Crystal  Functional  Remark  Effective work function [eV]
crystalline Pd3Ir on a-HfO2  ML-DFT-r2SCAN  a learned potential made the glass; this method failed a lab check  5.08
crystalline TaOs on a-HfO2, with 2 O/nm² at the interface  ML-DFT-r2SCAN  a learned potential made the glass; this method failed a lab check  4.26
largely disordered Os3Sc on a-HfO2  ML-DFT-r2SCAN  a learned potential made the glass; this method failed a lab check  4.06
crystalline AlIr on a-Al2O3  ML-DFT-r2SCAN  a learned potential made the glass; this method failed a lab check  4.44
Sb3Cu on a-SiO2  ML-DFT-r2SCAN  a learned potential made the glass; this method failed a lab check  4.32
Be3W on a-HfO2  ML-DFT-r2SCAN  a learned potential made the glass; this method failed a lab check  3.66
CoNi on a-ZrO2, with 4.5 O/nm² at the interface  ML-DFT-r2SCAN  a learned potential made the glass; this method failed a lab check  4.98
PdSc on a-Al2O3, with 2 O/nm² at the interface  ML-DFT-r2SCAN  a learned potential made the glass; this method failed a lab check  3.67
WY on a-ZrO2  ML-DFT-r2SCAN  a learned potential made the glass; this method failed a lab check  3.55
crystalline V3TiN4 on a-Al2O3  ML-DFT-r2SCAN  a learned potential made the glass; this method failed a lab check  3.77
Mn3Ca on a-SiO2  ML-DFT-r2SCAN  a learned potential made the glass; this method failed a lab check  3.00
crystalline TiN on amorphous Al2O3 with 2 O/nm² between them  ML-DFT-r2SCAN  a learned potential made the glass; this method failed a lab check  4.58
crystalline RuSc on a-HfO2, with 7 O/nm² at the interface  ML-DFT-r2SCAN  a learned potential made the glass; this method failed a lab check  3.76
Rh3Zn on a-ZrO2  ML-DFT-r2SCAN  a learned potential made the glass; this method failed a lab check  4.54
Hf3Au on a-HfSiO4  ML-DFT-r2SCAN  a learned potential made the glass; this method failed a lab check  3.92
Ba3Y on a-Al2O3, with 4.5 O/nm² at the interface  ML-DFT-r2SCAN  a learned potential made the glass; this method failed a lab check  3.08
GaTa on a-Al2O3  ML-DFT-r2SCAN  a learned potential made the glass; this method failed a lab check  4.14
crystalline TlHf on amorphous ZrO2  ML-DFT-r2SCAN  a learned potential made the glass; this method failed a lab check  3.61
Pd3Sc on a-Al2O3  ML-DFT-r2SCAN  a learned potential made the glass; this method failed a lab check  4.43
La3Sn on amorphous HfSiO4  ML-DFT-r2SCAN  a learned potential made the glass; this method failed a lab check  3.66
Ir3Y on a-HfO2, with 4.5 O/nm² at the interface  ML-DFT-r2SCAN  a learned potential made the glass; this method failed a lab check  4.49
crystalline Hf3W on a-Al2O3, with 2 O/nm² at the interface  ML-DFT-r2SCAN  a learned potential made the glass; this method failed a lab check  3.69
Zn3Sr on amorphous Al2O3  ML-DFT-r2SCAN  a learned potential made the glass; this method failed a lab check  3.32
crystalline Y3W on a-Al2O3, with 2 O/nm² at the interface  ML-DFT-r2SCAN  a learned potential made the glass; this method failed a lab check  3.26